Machine-learning estimates, not calculations

estimated r2SCAN+rVV10 run on Pm-3m ScPt(110) on Pnma GdAlO3(001) (remark: this method failed a lab check: work of separation) finished: separation work = 1.53 J/m^2
estimated r2SCAN+rVV10 run on Fm-3m ErAs(100) on Pm-3m Ba3SnO(100) finished: separation work = 1.12 J/m^2
estimated r2SCAN+rVV10 run on Ag(111) on Co-ended CoSi(111) (FeSi structure) (remark: this method has passed no lab check, and failed one on pairs that react) finished: ideal work of separation (W_sep) = 2.14 J/m^2
estimated r2SCAN+rVV10 run on P6/mmm TaB2(10-11) on P-6m2 LiPd(10-11) finished: separation work = 2.5 J/m^2
estimated r2SCAN+rVV10 run on P6/mmm CoSn(10-10) on Cmcm Ca3VN3(001) (remark: this method failed a lab check: work of separation) finished: separation work = 2.03 J/m^2
estimated r2SCAN+rVV10 run on I4/m Nb5Se4(110) on I-42d SiO2(001) (remark: this method failed a lab check: work of separation) finished: separation work = 1.26 J/m^2
estimated r2SCAN+rVV10 run on P4_2/nmc ZrO2(100) on I23 Bi12SiO20(110) finished: separation work = 1.47 J/m^2
estimated r2SCAN+rVV10 run on I4/mcm Zr2Ni(211) on Fm-3m LaSb(100) finished: separation work = 1.92 J/m^2